Estimates from a network trained on simulations for possibly hypothetical materials.

[ML-DFT-r2SCAN] a-Ta–Si–B (17 at.% Ta, 65 at.% Si and 18 at.% B) (remark: a learned potential made the glass): formation energy = 0.2 eV/atom
[ML-r2SCAN+rVV10] a-Ge–Te–Se–S (11 at.% Ge, 17 at.% Te, 9 at.% Se and 63 at.% S) (remark: a learned potential made the glass): Young's modulus = 13 GPa
[ML-r2SCAN+rVV10] Pr(C2O4)F·4H2O in C2/c: mean electron effective mass = 7 m_e
[ML-DFT-HSE06] I2SiTe in I-42d: predicted band gap = 2.8 eV
[ML-r2SCAN+rVV10] CsTlP in C2/m: hole mass = 0.5 m_e
[ML-r2SCAN+rVV10] Cs2Ge4H15C4N7Cl12 in R3: formation energy = -0.8 eV/atom
[ML-DFT-r2SCAN] InRbCs2F6 in Pbcn: hole mass = 14 m_e
[ML-r2SCAN+U] Cs4PuTi3O12 in Pca21: mean electron effective mass = 34 m_e
[ML-DFT-r2SCAN] InGa3P4 in P-43m: electronic permittivity = 9
[ML-DFT-r2SCAN] TiYLa2LiO6 in Pmmn: predicted band gap = 0.2 eV
[ML-DFT-r2SCAN] PdCuLa2O6 in R-3: bulk modulus = 166 GPa
[ML-HSE06 on a learned potential's paths] EuZr4(PO4)6 in R-3, O migration by the interstitial mechanism, path: the easiest: migration barrier = 1.2 eV
[ML-r2SCAN+rVV10 with HSE06 band edges] TiAl(101)/diamond-type C(001) interface: electron barrier = 4.1 eV
[ML-r2SCAN with HSE06 band edges] CrP2 on top of c-BN(110) (remark: this method failed a lab check): electron barrier = 3.1 eV
[ML-DFT-r2SCAN] YZrRh in Cmcm: bulk modulus = 94 GPa
[ML-r2SCAN+rVV10 with HSE06 band edges] Ar(110)/Sr2Si(011) interface, lattice match 2: valence offset (film less substrate) = -7.2 eV
[ML-HSE06 with spin–orbit coupling] Zn0.5Cd0.5Se/InAs0.125P0.875 on AlP0.75Sb0.25(001) (remark: this method failed a lab check): electron barrier from the first layer into the second = 0.1 eV
[ML-r2SCAN+rVV10 with HSE06 band edges] LaRu2(100) on top of MgB7(010), lattice match 3 (remark: this method failed a lab check): electron barrier = 1.0 eV
[ML-DFT-r2SCAN] WZnPbO6 in P321: predicted band gap = 1.8 eV
[ML-PBEsol with spin–orbit coupling] Bi3Th10Sb2Te15 in P-4m2: phonon-limited resistivity at 300 K = 45 μΩ cm
[ML-DFT-HSE06] Ga32As8P23N in I-42m, Ga self-interstitial (Ga_i) (remark: further charges may be stable): transition level above valence band (+1/0) = 1.9 eV
[ML-r2SCAN, quasi-harmonic to first order] ScTaC in Pmmn: mean linear thermal expansion at 300 K by r2SCAN = 6 10⁻⁶/K
[ML-DFT-r2SCAN] Zr3CeO8 in P-1, at 300 K: isotopically pure lattice thermal conductivity = 4 W/(m K)
[ML-DFT-r2SCAN] AlY6O6N3 in Ama2, (211) facet, from the bulk band edges: ionization energy = 4.2 eV